Output of a DFT surrogate for real and hypothetical materials.

When the (201) surface of BiSbSe3 in Pnma is calculated with ML-r2SCAN+rVV10, the directionally averaged tensile surface stress is 0.20 N/m. We ran ML-DFT-HSE06 on Ge₁₁HfMn₁₂O₃₆ in P1, No. 1 and found that its volume per atom is 12.2 Å^3/atom. We ran ML-DFT-r2SCAN on intermetallic Ca₃Al₂ZnIn in P3m1, No. 156 and found that its ε2^inter(5 eV) is 4.42. When intermetallic La₆Mg₅Sn in Cmmm, No. 65 is calculated with ML-DFT-r2SCAN, the product of electrical resistivity ρ and carrier mean free path λ is 26.9 ×10⁻¹⁶ Ω m². When Hg2NBr in R-3m is calculated with ML-r2SCAN+rVV10, the phonon contribution to the Helmholtz free energy (T = 200 K) is -4.4 meV atom⁻¹. We ran ML-r2SCAN+rVV10 on barium zirconium americium sulfide (Ba₃ZrAmS₆) in R3̄c, No. 167 and found that its magnetization M is 0.451 Bohr magnetons per atom. We ran ML-HSE06 with spin–orbit coupling on InAs/In0.125Al0.875As0.1875Sb0.8125 on AlSb(001) and found that its predicted band gap of InAs is 0.201 eV. When RbCa₂Ta₃O₁₀ (rubidium calcium tantalate) in P4/mmm, No. 123 is calculated with ML-r2SCAN shifted to the HSE06 gap, the c-axis refractive index at 589 nm is 1.98. When F₁₅SiSn₂ in R3̄m, No. 166 is calculated with ML-r2SCAN+rVV10, the S-wave velocity VS is 1.97 km/s. We ran ML-r2SCAN shifted to the HSE06 gap on sodium technetium fluoride (NaTcF₄) in I4/mcm, No. 140 and found that its long-wavelength limit of the optical refractive index n∞ is 1.63. We ran ML-r2SCAN+rVV10 on H₆I₂OTc₂Ti₆ in P1̄, No. 2 and found that its bulk modulus (K) is 54 GPa. We ran ML-DFT-r2SCAN on As₂₁Fe₃₇Ge₇P in R3, No. 146 and found that its ⟨ε2^inter⟩ (800–2500 nm) is 37.6.